compound, method, unrelaxed work of adhesion [J/m2]
1L ZrS2 supported on Ag(100), ML-r2SCAN+rVV10, 0.9
1L GaTe supported on Ag(111), ML-r2SCAN+rVV10, 0.6
1L ZrS2 supported on Pd(100), ML-r2SCAN+rVV10, 1.8
monolayer MoSSe (S side down) on Ga(010), ML-r2SCAN+rVV10, 0.5